| formula | symmetry | theory | bulk modulus [GPa] |
|---|---|---|---|
| AuGaZnZr | F4̄3m, #216 | ML-r²SCAN | 125 |
| Y2HfSi2 | Pmna | ML-r²SCAN | 93 |
| NiSi₃ | P6₃/m, #176 | ML-r2SCAN+rVV10 | 131 |
| Cs₂NaScTe₃ | P3̄1m, #162 | ML-r2SCAN+rVV10 | 20 |
| As₂PbSn₃Te₇ | R3m, #160 | ML-r2SCAN+rVV10 | 35 |
| HgS₂Tl₂ | P1̄, #2 | ML-r²SCAN | 14 |
| Ac₁₂Ba₃Cu₇S₁₇Si | I4̄, #82 | ML-PBEsol | 68 |
| GaSc₂Te | C2/m, #12 | ML-r²SCAN | 68 |
| LaMgSi₂V | I4̄m2, #119 | ML-r²SCAN | 82 |
| HfO₂₄Pb₈Ti₃Zr₄ | I4mm, #107 | ML-r²SCAN | 105 |
| BaCuGe₂Zn | R3̄m, #166 | ML-r²SCAN | 64 |
| Ca8Mn8BC7N4 | P4bm | ML-r²SCAN | 98 |
| ZrRh2IrB | P4/mmm | ML-r²SCAN | 250 |
| Si3As2 | P4/m | ML-r²SCAN | 42 |
| Ag₉Ge₂Sn | P4/mmm, #123 | ML-r²SCAN | 93 |
| CrO₆TiV | P4₂nm, #102 | ML-r²SCAN | 230 |
| MnNi₄P₃Y₂ | P4̄m2, #115 | ML-r²SCAN | 146 |
| BaPtSbSe₂ | P4/nmm, #129 | ML-r²SCAN | 65 |
| B₂BeO₁₇Si₁₇ | Fd3̄m, #227 | ML-r²SCAN | 119 |
| CsAcMgTe3 | P21/m | ML-r²SCAN | 17 |
| TePbWO8 | Pnna | ML-r²SCAN | 88 |
| Al₆Au₆BaGa₄Sn | R3m, #160 | ML-r²SCAN | 86 |
| Mg9NbAl9Rh13 | P-4m2 | ML-r²SCAN | 140 |
| Ir₂La₆PdPt | P4̄m2, #115 | ML-r²SCAN | 55 |